Surrogate-model predictions for possibly hypothetical materials (not first-principles results)

| Formula | Space group | Method | Result |
|---|---|---|---|
| Ca$_{3}$Cu$_{3}$Si$_{3}$Ni$_{2}$Rh | R$\bar{3}$m | ML-r2SCAN meta-GGA | free-carrier plasma frequency 4.5 eV |
| ScTaS4 | Pmn21 | ML-r2SCAN+rVV10 | effective mass of electrons 0.8 m_0 |